Estimated by a model fitted to DFT

When a Cd-for-Ge substitution next to a Li-for-Ge substitution (CdGe–LiGe) in argutite (GeO₂) is calculated with estimated HSE06, the binding energy of the complex for Cd_Ge′ + Li_Ge′ -> (Cd_Ge–Li_Ge)′′ (positive = bound) is 0.86 eV.

We ran surrogate HSE06 on a Cd-for-In substitution next to Cu at an interstitial site (Cd_In–Cuᵢ) in zinc blende InP (F-43m, No. 216) and found that its binding energy of the complex for EF at the VBM (positive = bound) is 0.48 eV.